Surrogate-model predictions

1. hexagonal NiSb (0001) with a L21 Co2MnAl (111) overlayer: ML-estimated r²SCAN+rVV10 interfacial work of separation 4.83 J/m²
2. K (110)/TiO2 (110) (rutile type): ML-estimated r²SCAN+rVV10 (remark: this method failed a lab check: a work of adhesion's change between two substrates) interfacial work of separation 1.32 J/m²
3. orthorhombic Rb2P3 (001) with a CsCl-type LiTl (110) overlayer: ML-estimated r²SCAN+rVV10 (remark: this method failed a lab check: work of separation) interfacial work of separation 0.28 J/m²
4. rock-salt NdSb (100) with a tetragonal Zr9S2 (001) overlayer: ML-estimated r²SCAN+rVV10 interfacial work of separation 1.97 J/m²
5. tetragonal ZnCN2 (110) with an orthorhombic Cr3C2 (101) overlayer: ML-estimated r²SCAN+rVV10 (remark: this method failed a lab check: work of separation) interfacial work of separation 1.29 J/m²
6. Rh (001)/W-terminated CuAl2-type W2B (001): ML-estimated r²SCAN+rVV10 (remark: this method has passed no lab check, and failed one on pairs that react) interfacial work of separation 6.66 J/m²
7. P6/mmm BaAg5(10-10) on P-3m1 PtTe2(0001): ML-estimated r²SCAN+rVV10 interfacial work of separation 1.13 J/m²
8. orthorhombic MgGeN2 (010) with an orthorhombic NaAlF4 (010) overlayer: ML-estimated r²SCAN+rVV10 interfacial work of separation 0.59 J/m²
9. Zn(0001) on HfO2(001) (tetragonal zirconia structure): ML-estimated r²SCAN+rVV10 (remark: this method failed a lab check: a work of adhesion's change between two substrates) interfacial work of separation 0.45 J/m²
10. hexagonal PrBr3 (11-20) with a tetragonal FePd (101) overlayer: ML-estimated r²SCAN+rVV10 (remark: this method failed a lab check: work of separation) interfacial work of separation 0.53 J/m²
11. P-6m2 MoC(10-10) on P63/mmc Dy(10-10): ML-estimated r²SCAN+rVV10 interfacial work of separation 4.1 J/m²
12. orthorhombic PdGe (111) with a cubic DyH2 (111) overlayer: ML-estimated r²SCAN+rVV10 interfacial work of separation 2.15 J/m²
13. Ba (110)/C40-type TaSi2 (11−21): ML-estimated r²SCAN+rVV10 (remark: this method has passed no lab check, and failed one on pairs that react) interfacial work of separation 1.85 J/m²
14. La (111)/sinoite-type Si2N2O (010): ML-estimated r²SCAN+rVV10 (remark: this method failed its lab check) interfacial work of separation 2.61 J/m²
15. Pm-3m LaSn3(110) on Pm-3m FeCo(110): ML-estimated r²SCAN+rVV10 interfacial work of separation 2.65 J/m²
16. Fm-3m PaAs(100) on Fd-3m HfW2(100): ML-estimated r²SCAN+rVV10 interfacial work of separation 3.14 J/m²